## Rb<sub>4</sub>Au<sub>2</sub>O [I4/mmm]
ML-DFT (r2SCAN) results
incompressibility: 15 GPa

## GaN with an amorphous Ge<sub>0.9</sub>Ga<sub>0.1</sub>O<sub>1.42</sub>N<sub>0.35</sub> overlayer
ML-r2SCAN with hybrid band edges results
remark: a learned potential made the glass; this method failed a lab check
conduction band offset ΔE<sub>c</sub> (positive if lower in the semiconductor): 0.7 eV

## orthorhombic MoGe<sub>2</sub>, Ge–Mo antisite pair, charge: 0
ML-DFT (r2SCAN) results
close anti-site pair energy: 4.1 eV

## Cu<sub>4</sub>Bi<sub>3</sub>P<sub>6</sub>O<sub>19</sub> [Pbca]
ML-DFT (PBEsol) results
ΔH<sub>f</sub>: -1.7 eV atom⁻¹